Surrogate-model predictions

Calculations on the iron-selenium pair (Fe_W–Se_S) in tungstenite (WS2) (P63/mmc) with estimated DFT-HSE06 (remark: shallow levels aren't counted) yield a (2−/0) level relative to the valence band maximum of 0.99 eV.
Calculations on the niobium-tantalum pair (Nb_Si–Ta_Hf) in hafnon (HfSiO4) with surrogate DFT-HSE06 (remark: shallow levels aren't counted) yield a (4−/3−) level relative to the valence band maximum of 6.88 eV.
With estimated DFT-HSE06, we obtain for the cobalt-copper pair (Co_i–Cu_i) in monoclinic HfO2 (remark: shallow levels aren't counted) a (1+/2+) level relative to the valence band maximum of 3.87 eV.
With ML-estimated DFT-HSE06, we obtain for the niobium-sodium pair (Nb_Al–Na_i) in corundum (Al2O3) (remark: shallow levels aren't counted) a (0/1+) level relative to the valence band maximum of 6.41 eV.
Calculations on the indium-tungsten pair (In_Hf–W_Zr) in monoclinic hafnium zirconium oxide HfZrO4 (Pc) (chemically ordered alloy) with ML-predicted DFT-HSE06 (remark: shallow levels aren't counted) yield a (1−/0) level relative to the valence band maximum of 3.74 eV.
With surrogate DFT-HSE06, we obtain for the nitrogen-tungsten pair (N_O–W_Ga) in β-Ga2O3 (C2/m) (remark: shallow levels aren't counted) a (2+/4+) level relative to the valence band maximum of 0.54 eV.
With estimated DFT-HSE06, we obtain for the palladium-zinc pair (Pd_Si–Zn_Si) in diamond cubic Si (Fd-3m) (remark: shallow levels aren't counted) a (1−/0) level relative to the valence band maximum of 0.93 eV.
With surrogate DFT-HSE06, we obtain for the potassium-manganese pair (K_i–Mn_i) in 4H-SiC (P63mc) (remark: shallow levels aren't counted) a (1+/2+) level relative to the valence band maximum of 1.61 eV.
With ML-DFT-HSE06, we obtain for the potassium-sulfur pair (K_In–S_O) in cubic In2O3 (remark: shallow levels aren't counted) a (2+/4+) level relative to the valence band maximum of 1.26 eV.
Calculations on Ga on P's site next to Sr on Ga's site in zinc-blende GaP (F-43m) with ML-DFT-HSE06 (remark: shallow levels aren't counted) yield a (2−/1−) level relative to the valence band maximum of 1.55 eV.
Calculations on the iron-tellurium pair (Fe_Ga–Te_N) in wurtzite GaN with surrogate DFT-HSE06 (remark: shallow levels aren't counted) yield a (1+/2+) level relative to the valence band maximum of 0.73 eV.
With surrogate DFT-HSE06, we obtain for the beryllium-magnesium pair (Be_Ga–Mg_Zn) in monoclinic indium gallium zinc oxide InGaZnO4 (P2/m) (chemically ordered alloy) (remark: shallow levels aren't counted) a (1−/0) level relative to the valence band maximum of 0.76 eV.
With surrogate DFT-HSE06, we obtain for the chlorine-hydrogen pair (Cl_P–H_i) in ZB InP (remark: shallow levels aren't counted) a (1+/3+) level relative to the valence band maximum of 0.36 eV.
Calculations on the nitrogen-niobium pair (N_O–Nb_Si) in orthorhombic Si2N2O (Cmc21) with ML-estimated DFT-HSE06 (remark: shallow levels aren't counted) yield a (0/1+) level relative to the valence band maximum of 0.81 eV.
With ML-estimated DFT-HSE06, we obtain for the lithium-zirconium pair (Li_Si–Zr_Si) in alpha-quartz SiO2 (P3221) (remark: shallow levels aren't counted) a (1−/0) level relative to the valence band maximum of 2.07 eV.
With ML-predicted DFT-HSE06, we obtain for the silver-manganese pair (Ag_La–Mn_La) in hexagonal La2O3 (P-3m1) (remark: shallow levels aren't counted) a (5−/4−) level relative to the valence band maximum of 5.28 eV.
With surrogate DFT-HSE06, we obtain for the titanium-manganese pair (Ti_Ca–Mn_i) in cubic CaF2 (remark: shallow levels aren't counted) a (2+/3+) level relative to the valence band maximum of 3.83 eV.
Calculations on the lithium-strontium pair (Li_La–Sr_Al) in rhombohedral perovskite LaAlO3 with ML-DFT-HSE06 (remark: shallow levels aren't counted) yield a (0/1+) level relative to the valence band maximum of 0.67 eV.
Calculations on the fluorine-silicon pair (F_As–Si_As) in ZB GaAs with surrogate DFT-HSE06 (remark: shallow levels aren't counted) yield a (1−/1+) level relative to the valence band maximum of 0.96 eV.
With ML-DFT-HSE06, we obtain for the barium-lithium pair (Ba_Al–Li_i) in w-AlN (remark: shallow levels aren't counted) a (0/1+) level relative to the valence band maximum of 1.15 eV.
Calculations on Ge on C's site next to interstitial Cl in C (Fd-3m) with estimated DFT-HSE06 (remark: shallow levels aren't counted) yield a (0/1+) level relative to the valence band maximum of 2.88 eV.
Calculations on Ca on Ti's site next to interstitial Fe in anatase TiO2 (I41/amd) with ML-predicted DFT-HSE06 (remark: shallow levels aren't counted) yield a (0/1+) level relative to the valence band maximum of 1.86 eV.
With ML-DFT-HSE06, we obtain for gallium incorporated on the oxygen sublattice paired with a vanadium interstitial in monoclinic ZrO2 (remark: shallow levels aren't counted) a (1−/0) level relative to the valence band maximum of 4 eV.
With ML-predicted DFT-HSE06, we obtain for the gallium-oxygen pair (Ga_Se–O_Se) in 2H-WSe2 (remark: shallow levels aren't counted) a (2−/1−) level relative to the valence band maximum of 1.21 eV.
With estimated DFT-HSE06, we obtain for Sc on Mg's site next to interstitial Be in MgO (Fm-3m) (remark: shallow levels aren't counted) a (1−/0) level relative to the valence band maximum of 6.51 eV.
Calculations on the phosphorus-chromium pair (P_Ge–Cr_i) in diamond-cubic Ge with estimated DFT-HSE06 (remark: shallow levels aren't counted) yield a (1+/2+) level relative to the valence band maximum of 0.26 eV.
Calculations on the beryllium-hydrogen pair (Be_Ge–H_i) in rutile GeO2 (P42/mnm) with ML-predicted DFT-HSE06 (remark: shallow levels aren't counted) yield a (1−/0) level relative to the valence band maximum of 0.85 eV.
With estimated DFT-HSE06, we obtain for the hafnium-tellurium pair (Hf_Sn–Te_O) in cassiterite (SnO2) (remark: shallow levels aren't counted) a (0/2+) level relative to the valence band maximum of 1.36 eV.
With ML-estimated DFT-HSE06, we obtain for the beryllium-zinc pair (Be_Si–Zn_Si) in beta-Si3N4 (remark: shallow levels aren't counted) a (0/1+) level relative to the valence band maximum of 0.11 eV.
With ML-estimated DFT-HSE06, we obtain for the vacancy-oxygen pair (v_S–O_i) in 2H-MoS2 (P63/mmc) (remark: shallow levels aren't counted) a (1−/0) level relative to the valence band maximum of 0.91 eV.
Calculations on the phosphorus-silicon pair (P_O–Si_Be) in wurtzite BeO (P63mc) with ML-DFT-HSE06 (remark: shallow levels aren't counted) yield a (4+/5+) level relative to the valence band maximum of 0.35 eV.
With ML-estimated DFT-HSE06, we obtain for Mo on B's site next to interstitial H in BN (F-43m) (remark: shallow levels aren't counted) a (3+/4+) level relative to the valence band maximum of 0.45 eV.